Estimates, from a fitted model

# ML-estimated melting point T_m [K]; ML-estimated Young's modulus [GPa]
barium monofluoride (BaF) | 1379, 54
Cu0.712Ag1.068Se | 1061, 42.3
Li2ZnPbSe4 | 1010, 36.1
GaCs3I6 | 690, 11.7
YbTl3 | 1001, 40.1
Cu4GaTb | 1239, 145
K2GeO3 | 1267, 54
LaK3Cl6 | 939, 20.8
Eu2O6Se (space group C2/c) | 1484, 120
ScSe3Sm | 1684, 83
Hf2SiMo2O10 | 1900, 222
HgNaBr3 | 521, 16.8
PtTl2I6 | 671, 19.5
thionyl fluoride (SOF2) | 164, 9.1
iron sesquisulfide (Fe2S3) | 1193, 95
ZnY2Ge2 | 1813, 145
Rb3Te2Br7 | 674, 15.5
Ba4S9Tb2Zn2 | 1659, 77
ErZn13 (space group Fm-3c) | 1047, 139
BiRb3Br6 | 812, 15.5
Li2ZnSi3S8 | 1065, 48.4
Al3CsH4F14 | 556, 42.2
Al2CeBaSe6 | 1464, 49.5
RbZn2Te3 | 1102, 30.6